MgZr₂Si₂ (I4/mmm, no. 139), (103) facet by ML-RPBE → adsorption energy of H by RPBE -0.6 eV
Y3Sn (Pm-3n), (100) surface by ML-DFT-r2SCAN → adsorption energy of Cl by r2SCAN -3.5 eV
LaFe₂ (Cmmm, no. 65), (100) facet by an ML model of the study of adsorption in HSE06 (starting from r2SCAN's structures) → adsorption energy of N by HSE06 -2.0 eV
LaNiC (P1̄, no. 2), (011̄) facet by ML-RPBE → adsorption energy of O by RPBE -1.9 eV
Y5Hf7Mg2N8 (Pbcm), (011) surface by ML-DFT-r2SCAN → adsorption energy of S by r2SCAN -3.9 eV
CuPt₂ (Immm, no. 71), (110) facet by ML-RPBE → adsorption energy of CH3 by RPBE 0.9 eV
AgZn4AlS6 (P21), (100) surface by ML-RPBE → adsorption energy of O by RPBE 1.9 eV
ZnGaBiO₄ (Imma, no. 74), (011) facet by an ML model of the study of adsorption in HSE06+D4 (starting from r2SCAN's structures) → adsorption energy of NH3 by HSE06+D4 -1.0 eV
Ta2ZnB2 (I4/mmm), (103) surface by an ML model of the study of adsorption in HSE06 (starting from r2SCAN's structures) → adsorption energy of H by HSE06 -1.0 eV
Li₂CuScN₂ (R3̄m, no. 166), (011̄2) facet by an ML model of the study of adsorption in HSE06+D4 (starting from r2SCAN's structures) → adsorption energy of H by HSE06+D4 -0.1 eV
Ag₂CdGeSe₄ (I4̄, no. 82), (110) facet by ML-RPBE → adsorption energy of CH3 by RPBE 1.2 eV
BiPd2Te2 (P63/mmc), (0001) surface by ML-DFT-r2SCAN → adsorption energy of H by r2SCAN 0.6 eV
Co₂SeS₃ (P3̄m1, no. 164), (101̄2) facet by ML-DFT-r2SCAN → adsorption energy of H by r2SCAN -0.3 eV
La2Sc3Ti6Mn8Sb3 (C2/m), (100) surface by ML-DFT-r2SCAN → adsorption energy of H by r2SCAN -1.0 eV
LuSi (lutetium monosilicide) (Cmcm, no. 63), (010) facet by ML-RPBE → adsorption energy of O by RPBE -1.6 eV
FeIr₂I₆ (P321, no. 150), (011̄1) facet by ML-RPBE → adsorption energy of CO by RPBE -1.4 eV